SrClF5 in #8 by ML-PBE0 (remark: without LO-TO splitting) => highest-frequency Γ mode without LO–TO splitting 647 cm-1